These calculated values have been blurred a little, so none is exact

## Al2O3 in C2/m, Pt migration by the interstitial mechanism, θ-phase, charge 0
approximate DFT (r2SCAN) results
[0 1 0] migration barrier: 0.95 eV

## TiO2 in P42/mnm, Pd migration by the interstitial mechanism, rutile, charge +2
approximate DFT (r2SCAN) results
[0 0 1] migration barrier: 0.83 eV

## hexagonal lanthanum(III) oxide, migration of the $\mathrm{Zn_{La}}$–$\mathrm{Va_{La}}$ pair, net charge -4
approximate DFT (r2SCAN) results
remark: The guest and the vacancy have formal charges of one sign, so they may repel, and be kept together only by the definition
energy barrier for migration within the (0 0 1) plane: 0.86 eV